tetragonal YCuZnSi2 (I-4m2) | ML-DFT-r2SCAN | reflectivity at 650 nm 50 %
orthorhombic Au2PdAl (Fmmm) | ML-DFT-r2SCAN | universal anisotropy index A^U 1.5
La2Ir4AgGe3 (P-4m2) | ML-DFT-r2SCAN | absorption cross section per unit volume of a small sphere in water from 700 to 1350 nm 5.1 μm²/μm³
monoclinic Na2LaBiS4 (P2/m) | ML-r2SCAN+SOC | conduction-electron spin splitting 0 meV
tetragonal Na2Ac2SiTe2As (P4/nmm) | ML-r2SCAN+rVV10 | elastic constant C44 21 GPa
CrTi2S6 (C2/m) | ML-r2SCAN+rVV10 | bulk modulus (K) 32 GPa
tetragonal NiIn2Se4 (I-42m) | ML-r2SCAN+rVV10 | phonon cut-off frequency ν_max 249 cm^-1
TaPd4PtAu2Sb (P1) | ML-DFT-PBEsol | N(E_F) 0.39 per eV per atom